Compound & Symmetry & Case & Theory & Remark & Transition level ε(0/-) measured from the VBM [eV] \\
\hline
In4AsP3 & P-43m & Si_P & ML-r²SCAN+rVV10 with HSE06 band edges & further charges may be stable & 0.07 \\
CsCl4F & C2/m & F vacancy & ML-r²SCAN with HSE06 band edges & further charges may be stable & 2.26 \\
CaIn2Se4 & Fddd & Se vacancy & ML-r²SCAN+rVV10 with HSE06 band edges & further charges may be stable & 2.31 \\
Ag2CdGeS4 & Pmn2_1 & Ga_Ge & ML-r²SCAN with HSE06 band edges & further charges may be stable & 0.17 \\
ZnAl10O16 & R3m & Mg_Al & ML-r²SCAN with HSE06 band edges & further charges may be stable & 1.38 \\
magnesium pyrophosphate (Mg2P2O7) & C2/m & Li_Mg & ML-r²SCAN with HSE06 band edges & further charges may be stable & 1.82 \\
NaCeMgZnS4 & Cc & Mg vacancy & ML-HSE06 & further charges may be stable & 0.72 \\
Rb2Li14Pb3O14 & Immm & Al_Pb & ML-HSE06 & further charges may be stable & 1.16 \\
InSiTe3 & P-31m & O_Te & ML-r²SCAN+rVV10 with HSE06 band edges & further charges may be stable & 1.03 \\
Tl2Cu2SnS4 & Fmm2 & Pb_Tl & ML-HSE06 & further charges may be stable & 1.20 \\
AgBTeS & Cc & Te_i & ML-r²SCAN with HSE06 band edges & further charges may be stable & 1.38 \\
Mg2VN3 & Cmc2_1 & Mn_V & ML-HSE06 & further charges may be stable & 1.93 \\
MgGeAsP & Cc & Co_Mg & ML-DD-RSH-CAM & further charges may be stable & 1.55 \\
PtSi3As2 & P1 & Ge_As & ML-r²SCAN with HSE06 band edges & further charges may be stable & 0.00 \\
Cu2K2O5 & C2/m & Cu on K's site & ML-HSE06 & further charges may be stable & 1.96 \\
ErBi2O4Cl & P4/mmm & Ge_Bi & ML-HSE06 & further charges may be stable; 4f levels left out & 1.74 \\
vanadium(V) oxide (V2O5) & C2/m & Ce_V & ML-HSE06 & further charges may be stable & 1.64 \\
Be3Te2Se & Cc & Mg_Be & ML-DD-RSH-CAM & further charges may be stable & 3.01 \\
SrVO2(SeO3)F & Pbca & Cl_O & ML-r²SCAN with HSE06 band edges & further charges may be stable & 3.63 \\
YCuAsSe3 & P2_12_12_1 & As_Y & ML-HSE06 & further charges may be stable & 1.21 \\
NaBiTe2 & Fd-3m & N_Te & ML-r²SCAN+rVV10 with HSE06 band edges & further charges may be stable & 0.16 \\
PtP2O6 & Pmna & C_O & ML-HSE06 & further charges may be stable & 2.07 \\
BaSrAg2Te2F2 & P4mm & Na_Ba & ML-HSE06 & further charges may be stable & 0.03 \\
Cu3NbTe4 & P-43m & Sb_Te & ML-r²SCAN+rVV10 with HSE06 band edges & further charges may be stable & 0.25 \\
Dy2ZnS4 & Pnma & Li on Zn's site & ML-r²SCAN with HSE06 band edges & further charges may be stable; 4f levels left out & 0.33 \\
BAs & F-43m & O on As's site & ML-DD-RSH-CAM & further charges may be stable & 1.38 \\
Ca3SiO & Imma & Al_Si & ML-HSE06 & further charges may be stable & 0.09 \\
hafnia (HfO2) & Pnma & C_O & ML-r²SCAN with HSE06 band edges & further charges may be stable & 2.92 \\
AgBiSCl2 & Cmcm & C_Bi & ML-r²SCAN with HSE06 band edges & further charges may be stable & 0.41 \\
indium phosphide (InP) & F-43m & Zn_In & ML-HSE06 & further charges may be stable & 0.04 \\
SrZr2F10 & C2/c & V_F & ML-HSE06 & further charges may be stable & 7.98 \\
Zn6SeS5 & C2/m & Co_Zn & ML-r²SCAN with HSE06 band edges & further charges may be stable & 1.98 \\